At the ML-r2SCAN level, the (112) surface of Sc4PN2 (space group Cmcm) shows an E_vac − E_F of 3.07 eV. At the ML-r²SCAN+rVV10 with HSE06 band edges level, Mo (110) in contact with YAlO3 (100) shows an n-type Schottky barrier height of 2.87 eV. According to an ML model of a learned potential, SiAsSbTeS glass (atomic ratio Si:As:Sb:Te:S = 10:15:4:9:62) has a density ρ of 2.85 g/cc. According to ML-r2SCAN, amorphous SiO2/HfO2 with a mixed-oxide dipole layer (50% Eu, 50% La) (remark: a learned potential made the glass; this method failed a lab check; the HfO2 is largely crystalline) has a shift in threshold voltage of -0.547 V. According to ML-r2SCAN, Y4SbS3 (space group P2/c, #13) has a ΔE_f of -2.01 eV atom⁻¹. According to ML-r2SCAN, W3Ge2 (tungsten germanide) (space group P4/mbm, #127) has an electron-phonon resistivity at 300 K of 70 micro-ohm cm. According to ML-r²SCAN with HSE06 band edges, Sr on Ag's site in Ag2O (space group Pn-3m) (remark: further charges may be stable) has a transition level ε(1+/0) measured from the VBM of 1.00 eV. According to ML-r2SCAN, ZrGa3SbO7 (space group I41md, #109) has an average lattice thermal conductivity κ_L at room temperature without isotope scattering (Boltzmann transport equation, r2SCAN) of 3.5 W m-1 K-1. At the ML-r²SCAN+U level, Li5CoF8 (lithium cobalt fluoride) (space group Cmmm, #65) shows a bulk modulus B_0 of 62 GPa. At the ML-r²SCAN+rVV10 level, Si–Ge–O–N glass (29.7 at.% Si, 9.4 at.% Ge, 26.2 at.% O and 34.7 at.% N) (remark: a learned potential made the glass) shows a density ρ of 3.23 g/cc. At the ML-r2SCAN level, the Sr-Ag-Cu-Ga compound Sr2AgCu4Ga3 (space group P-4m2, #115) shows a plasma frequency of 5.03 eV. At the ML-r²SCAN+rVV10 level, the (010) surface of Na3Ge4MnO9 (space group C2/c) shows an ionization potential of 4.15 eV. According to ML-r2SCAN, Si22.4Sc13.1O64.5 glass (remark: a learned potential made the glass) has an estimated bandgap with tail states of 4.31 eV. At the ML-HSE06 + spin-orbit coupling level, In0.6875Al0.125Ga0.1875P/MgSe on InP(001) (remark: this method failed a lab check) shows a barrier height for holes going from In0.6875Al0.125Ga0.1875P to MgSe of 1.39 eV. At the ML-HSE06 level, N on B's site in Al7BN8 (space group Cm) (remark: further charges may be stable) shows a transition level ε(1+/0) measured from the VBM of 1.87 eV. At the ML-r²SCAN+rVV10 with HSE06 band edges level, 1L-GeS in contact with Re (0001) (remark: this method failed a lab check) shows an n-type Schottky barrier height of 0.96 eV. At the ML-r²SCAN with hybrid band edges level, amorphous BeO on 4H-SiC (remark: a learned potential made the glass; this method failed a lab check) shows a conduction band offset (BeO relative to 4H-SiC) of 2.35 eV. According to ML-HSE06, substitutional nitrogen on the tellurium site in AgAlSiTe4 (space group C2/m, #12) (remark: further charges may be stable) has a transition level ε(0/1-) measured from the VBM of 0.06 eV. At the ML-HSE06 + spin-orbit coupling level, the CdSeTe (Te fraction 0.6875)/CdMgTe (Cd fraction 0.5) interface on In0.8125Al0.1875Sb(001) (remark: this method failed a lab check) shows a barrier height for electrons going from CdSe0.3125Te0.6875 to Cd0.5Mg0.5Te of 0.78 eV. According to ML-r2SCAN, Lu4InN5 (space group C2) has a ΔE_f of -1.60 eV atom⁻¹. At the ML-r2SCAN level, Sn4Au5 (space group P4/m) shows an estimated bandgap energy of 0.00 eV. At the ML-r²SCAN+rVV10 with HSE06 band edges level, the indium self-interstitial in AlIn7BSb8P (space group F-43m, #216) (remark: further charges may be stable) shows a transition level ε(1+/0) measured from the VBM of 0.46 eV. At the ML-r2SCAN level, ZnGa3Rh12 (space group P4/mmm) shows an estimated bandgap energy of 0.00 eV. At the ML-r²SCAN+rVV10 with HSE06 band edges level, the P-3m1 SnSe2 (0001)/I-42d CuInSe2 (103) heterointerface, lattice match 2 shows a barrier height for holes going from SnSe2 to CuInSe2 of -0.59 eV.